Estimated by a model fitted to DFT

ML-estimated r2SCAN+rVV10 predicts that cubic TaN(100) grown on LaSeF(10-12) (remark: this method failed a lab check: work of separation) has a work of separation of 1.14 J/m². ML-estimated r2SCAN+rVV10 predicts that fcc Co(110) grown on BaPbO3(121) (remark: this method failed a lab check: work of separation) has a work of separation of 3.19 J/m². ML-estimated r2SCAN+rVV10 gives Nb3Pt(110) grown on TaSb2(001) a work of separation of 3.8 J/m². ML-estimated r2SCAN+rVV10 gives the Ti-terminated 312 MAX-structured Ti3SiC2(0001)–CoAl(110) interface (remark: this method has passed no lab check, and failed one on pairs that react) a work of separation of 4.67 J/m². ML-estimated r2SCAN+rVV10 gives Cu(110) grown on Lu2Ti2O7(110) (remark: this method failed a lab check: work of separation) a work of separation of 1.14 J/m². ML-estimated r2SCAN+rVV10 gives TeO2(101) grown on BeSiN2(010) a work of separation of 2.14 J/m². ML-estimated r2SCAN+rVV10 gives the sinoite-structured Si2N2O(110)–Sn(100) interface (remark: this method failed its lab check) a work of separation of 1.08 J/m². ML-estimated r2SCAN+rVV10 gives Nb6C5(021) grown on NaCl(100) (remark: this method failed a lab check: work of separation) a work of separation of 0.67 J/m². ML-estimated r2SCAN+rVV10 predicts that YRh2(100) grown on Pd3Sn(100) has a work of separation of 3.58 J/m². ML-estimated r2SCAN+rVV10 gives the Sc-terminated aluminium diboride-structured ScB2(0001)–W(110) interface (remark: this method has passed no lab check, and failed one on pairs that react) a work of separation of 4.01 J/m². ML-estimated r2SCAN+rVV10 gives CuAu(101) on ZrN(001) (rock salt structure) (remark: this method has passed no lab check, and failed one on pairs that react) a work of separation of 2.34 J/m². ML-estimated r2SCAN+rVV10 predicts that Ti3SiC2(0001) grown on CoSn(0001) has a work of separation of 4.66 J/m².